Learned estimates of DFT results for possibly hypothetical materials

formula & space group & theory & elastic stiffness C33 [GPa] \\
\hline
Ba$_8$Sb$_5$S & I$\bar{4}$, tetragonal & ML-r²SCAN+rVV10 & 60 \\
Ni2CoV3(SO4)6 & P1 & ML-r²SCAN+U & 174 \\
Sm$_2$Cr$_{10}$In$_2$GeS$_{21}$ & P2$_1$, monoclinic & ML-r2SCAN & 103 \\
Sr2Nb3InPt10 & P6/mmm & ML-r2SCAN & 268 \\
Co$_3$O$_2$(NiO$_3$) & Pbam, orthorhombic & ML-r²SCAN+U & 357 \\
strontium palladium oxide Sr$_2$PdO$_4$ & I4/mmm, tetragonal & ML-r2SCAN & 241 \\
Fe$_{12}$H$_{18}$N$_4$O$_6$U & P$\bar{1}$, triclinic & ML-r²SCAN+rVV10 & 123 \\
Rb$_2$Nd$_2$Sb$_2$O$_7$ & P$\bar{3}$m1, trigonal & ML-r2SCAN & 59 \\
intermetallic La$_2$PdZr$_3$ & P6$_3$/mmc, hexagonal & ML-r2SCAN & 112 \\
Ca2Au2Cu3 & C2/m & ML-r2SCAN & 107 \\
Ga$_3$Sb$_4$H$_6$Au$_{21}$F$_{42}$ & C2/m, monoclinic & ML-r2SCAN & 53 \\
intermetallic Ca$_2$Ag$_3$Zn$_4$Al & P$\bar{4}$m2, tetragonal & ML-r2SCAN & 85 \\
CaGeSiO$_5$ & C2/c, monoclinic & ML-r2SCAN & 308 \\
intermetallic CaAu$_2$Ga$_5$ & Immm, orthorhombic & ML-r2SCAN & 116 \\
lead iridium oxide Pb$_3$IrO$_8$ & Immm, orthorhombic & ML-r2SCAN & 309 \\
intermetallic Zr$_3$Ta$_{12}$Ti$_2$Ni$_{27}$ & I$\bar{4}$m2, tetragonal & ML-r2SCAN & 333 \\